Rough figures, taken from calculations and perturbed at random

Calculations on interstitially diffusing Cr, q = +3 in HfO2 (P21/c) (monoclinic, unpaired electrons: 3) with approximate r2SCAN yield a migration energy (along [1 0 1]) of 2.57 eV.